Machine-learning estimates, not calculations

ML-predicted HSE06 run on polar orthorhombic HfO2, Cd occupying one Hf site paired with the H interstitial at nearest-neighbour distance finished: binding energy in the neutral charge state = 5.06 eV
estimated HSE06 run on silicon, interstitial Cr next to interstitial Cr finished: defect-pair binding energy for Cr_i(0) + Cr_i(0) → Cr_i–Cr_i(0) = 0.98 eV
ML-predicted HSE06 run on monoclinic ZrO2 (P21/c), one W atom in place of a host Zr atom immediately neighbouring Y occupying one Zr site finished: binding energy of the complex formed via W_Zr(-1) + Y_Zr(-1) → W_Zr–Y_Zr(-2) = -0.12 eV
ML-predicted HSE06 run on A-La2O3, single Zr atom replacing La adjacent to Be at an interstitial site finished: binding energy (positive if they attract) (Zr_La(+1) + Be_i(0) → Zr_La–Be_i(+1)) = 0.46 eV